Ba2Pd4CrGe3 (P-4m2) was studied in ML-r2SCAN meta-GGA, where its intensity reflection coefficient at 450 nm equals 38.3 %.
Within ML-r2SCAN meta-GGA, Y3Ru3Ge2Si (P-62m) is found to have an intensity reflection coefficient at 450 nm of 45.4 %.
Within ML-r2SCAN meta-GGA, La3Ge2Se (Immm, No. 71) is found to have an intensity reflection coefficient at 450 nm of 31.2 %.
Mg2Pt6Sb (C2/m) was studied in ML-r2SCAN meta-GGA, where its intensity reflection coefficient at 450 nm equals 55.8 %.
Ta3Nb8Cu3Pd6W (Pmmn) was studied in ML-r2SCAN meta-GGA, where its intensity reflection coefficient at 450 nm equals 56.3 %.
Within ML-r2SCAN meta-GGA, PtInZn2 (R-3m, No. 166) is found to have an intensity reflection coefficient at 450 nm of 58.3 %.
Within ML-r2SCAN meta-GGA, TmNi4Pd (F-43m, No. 216) is found to have an intensity reflection coefficient at 450 nm of 54.5 %.
Zr7TaV8Si8 (P212121) was studied in ML-r2SCAN meta-GGA, where its intensity reflection coefficient at 450 nm equals 50.6 %.
Within ML-r2SCAN meta-GGA, Ca2Y4Zn3Au6 (Immm, No. 71) is found to have an intensity reflection coefficient at 450 nm of 53.1 %.
Within ML-r2SCAN meta-GGA, Pd8Sn (I4/mmm, No. 139) is found to have an intensity reflection coefficient at 450 nm of 58.3 %.
La2AlAgZn4 (Amm2, No. 38) was studied in ML-r2SCAN meta-GGA, where its intensity reflection coefficient at 450 nm equals 61.4 %.
K7Ag2 (P-3m1, No. 164) was studied in ML-r2SCAN meta-GGA, where its intensity reflection coefficient at 450 nm equals 51.6 %.
Within ML-r2SCAN+rVV10, La2In3Bi3 (Pmmm) is found to have an intensity reflection coefficient at 450 nm of 61.3 %.
Within ML-r2SCAN meta-GGA, Hf4NTe5 (C2/m, No. 12) is found to have an intensity reflection coefficient at 450 nm of 37.4 %.
Within ML-r2SCAN meta-GGA, MoZnAg2 (I4/mmm) is found to have an intensity reflection coefficient at 450 nm of 57.7 %.
Within ML-r2SCAN meta-GGA, Hf2ZrIr2Pd2P4 (Amm2) is found to have an intensity reflection coefficient at 450 nm of 45.6 %.
Within ML-r2SCAN meta-GGA, BaIrGa (P2_13, No. 198) is found to have an intensity reflection coefficient at 450 nm of 49.0 %.
Mn4Fe8Cu10Pd3Rh5 (Pmmm) was studied in ML-r2SCAN meta-GGA, where its intensity reflection coefficient at 450 nm equals 57.5 %.
Within ML-r2SCAN meta-GGA, NaHf3Ti4N8 (R-3m, No. 166) is found to have an intensity reflection coefficient at 450 nm of 15.9 %.
SrZr2Zn5Ga2Pt2 (P-6m2, No. 187) was studied in ML-r2SCAN meta-GGA, where its intensity reflection coefficient at 450 nm equals 51.5 %.
Within ML-r2SCAN meta-GGA, Mo4IrPd4Pt (Immm, No. 71) is found to have an intensity reflection coefficient at 450 nm of 65.3 %.
Within ML-r2SCAN meta-GGA, NbIr2Sn8 (Immm, No. 71) is found to have an intensity reflection coefficient at 450 nm of 54.5 %.
Within ML-r2SCAN meta-GGA, Ni13Pt2 (P-1, No. 2) is found to have an intensity reflection coefficient at 450 nm of 65.9 %.
Ga8Sn7N (Pmma, No. 51) was studied in ML-r2SCAN meta-GGA, where its intensity reflection coefficient at 450 nm equals 74.2 %.
TaPtSn (Pnma, No. 62) was studied in ML-r2SCAN meta-GGA, where its intensity reflection coefficient at 450 nm equals 47.2 %.
Mg4AgSe2S (P2/m, No. 10) was studied in ML-r2SCAN+rVV10, where its intensity reflection coefficient at 450 nm equals 25.0 %.
Within ML-r2SCAN meta-GGA, Al6IrPt3Rh2 (P4/mmm, No. 123) is found to have an intensity reflection coefficient at 450 nm of 40.5 %.
Zr8Rh3Cu (P4/mmm, No. 123) was studied in ML-r2SCAN meta-GGA, where its intensity reflection coefficient at 450 nm equals 56.3 %.
Within ML-r2SCAN meta-GGA, HfPt2Al3 (P-3m1) is found to have an intensity reflection coefficient at 450 nm of 44.1 %.
Within ML-r2SCAN meta-GGA, CeMnAg3Ir5 (P1, No. 1) is found to have an intensity reflection coefficient at 450 nm of 59.0 %.
CaGdTl2 (Fm-3m) was studied in ML-r2SCAN meta-GGA, where its intensity reflection coefficient at 450 nm equals 57.3 %.
As3Ni4Sn2Al2 (Immm, No. 71) was studied in ML-r2SCAN meta-GGA, where its intensity reflection coefficient at 450 nm equals 52.1 %.